Formula & Symmetry & Theory & Hole effective mass [m_e] \\
\hline
Mg(BC4N4)2·2H2O & No. 122 & ML-r2SCAN+rVV10 & 13.6 \\
Li2PbZrCl8 & No. 82 & ML-DFT (r2SCAN) & 2.53 \\
PbHfNb2O8 & No. 119 & ML-DFT (r2SCAN) & 1.16 \\
Ac2Mo2O9 & No. 14 & ML-DFT (r2SCAN) & 7.5 \\